Machine-learning estimates, not calculations

When the PbBi₂S₄ (001) [Pnma]/BaTiO₃ (110) [P4mm] interface is calculated with ML-predicted r²SCAN+rVV10, the work of separation is 0.79 J/m².

When the TaP (101) [I4₁md]/Hf₃Si₂ (111) [P4/mbm] interface is calculated with ML-predicted r²SCAN+rVV10, the work of separation is 3.91 J/m².

We ran ML-predicted r²SCAN+rVV10 on Fd-3m Ti2C(100) on Pm-3m Ti3AlN(110) and found that its work of separation is 3.88 J/m².

We ran ML-predicted r²SCAN+rVV10 on P63/mmc Nd(0001) on R-3 YI3(0001) (remark: this method failed a lab check: work of separation) and found that its work of separation is 0.64 J/m².

When the Mo₃Ge (100) [Pm-3n]/BaHI (001) [P4/nmm] interface is calculated with ML-predicted r²SCAN+rVV10 (remark: this method failed a lab check: work of separation), the work of separation is 0.82 J/m².

When Fm-3m PtSn2(110) on Pnma SnSe(100) is calculated with ML-predicted r²SCAN+rVV10 (remark: this method failed a lab check: work of separation), the work of separation is 0.61 J/m².

We ran ML-predicted r²SCAN+rVV10 on the Zr₃Ge (100) [P4₂/n]/Sr₃Sn₂O₇ (100) [Cmcm] interface (remark: this method failed a lab check: work of separation) and found that its work of separation is 2.01 J/m².

When the Ir₃Ge₇ (110) [Im-3m]/C (0001) [P6₃/mmc] interface is calculated with ML-predicted r²SCAN+rVV10, the work of separation is 0.44 J/m².

We ran ML-predicted r²SCAN+rVV10 on the TmTl (110) [Pm-3m]/Fe (100) [Im-3m] interface and found that its work of separation is 2.85 J/m².

We ran ML-predicted r²SCAN+rVV10 on Sr-terminated SrZrO₃ (010) with a Pb (001) overlayer (remark: this method failed a lab check: a work of adhesion's change between two substrates) and found that its work of separation is 0.62 J/m².

When the TaB (111) [Cmcm]/SrBi₂O₄ (100) [C2/m] interface is calculated with ML-predicted r²SCAN+rVV10 (remark: this method failed a lab check: work of separation), the work of separation is 1.14 J/m².

When the ScAs (100) [Fm-3m]/Bi (0001) [R-3m] interface is calculated with ML-predicted r²SCAN+rVV10, the work of separation is 0.54 J/m².